Within ML-DFT-HSE06, a native plutonium interstitial in Na2PuSbTe4 in P2/m (remark: further charges may be stable) is found to have an ε(0/-) − Ev of 1.3 eV.

Germanium incorporated on the oxygen sublattice in Y2(CO3)3 in I2_13 was studied in ML-r2SCAN with HSE06 band edges (remark: further charges may be stable), where its ε(0/-) − Ev equals 4.7 eV.

Within ML-r2SCAN+rVV10 with HSE06 band edges, lithium incorporated on the strontium sublattice in orthorhombic inverse perovskite Sr3SiO (remark: further charges may be stable) is found to have an ε(0/-) − Ev of 0.0 eV.

Within ML-r2SCAN+rVV10 with HSE06 band edges, lithium incorporated on the magnesium sublattice in MgBeTe2 in Pmn2_1 (remark: further charges may be stable) is found to have an ε(0/-) − Ev of 0.3 eV.

A native sodium interstitial in In2NaF5 in C2/c was studied in ML-r2SCAN+rVV10 with HSE06 band edges (remark: further charges may be stable), where its ε(0/-) − Ev equals 3.1 eV.

Within ML-r2SCAN with HSE06 band edges, arsenic incorporated on the sulfur sublattice in AcMg2GeBi3S10 in P2_1/c (remark: further charges may be stable) is found to have an ε(0/-) − Ev of 0.8 eV.

Ti on Hf's site in Hf3GeO8 in I-42m was studied in ML-DD-RSH-CAM (remark: further charges may be stable), where its ε(0/-) − Ev equals 4.7 eV.

Si on Sb's site in Sr5Al2Sb6 in Pnma was studied in ML-DFT-HSE06 (remark: further charges may be stable), where its ε(0/-) − Ev equals 0.1 eV.